Estimated by a model fitted to DFT

estimated r2SCAN+rVV10 gives a hexagonal Re (10-11)/3C-Ag (110) stack a work of separation of 3.04 J m-2.